Neural-network predictions for real and hypothetical materials

Calculations on the neutral Te vacancy in CrTiTe4 (space group No. 12) (Te-rich) with ML-r²SCAN+rVV10 yield a formation energy of 1.3 eV. Calculations on HfP2Se7 (space group No. 12) (absolute temperature 300 K) with ML-r²SCAN+rVV10 yield an isotopically pure lattice thermal conductivity of 1.1 W/(m K).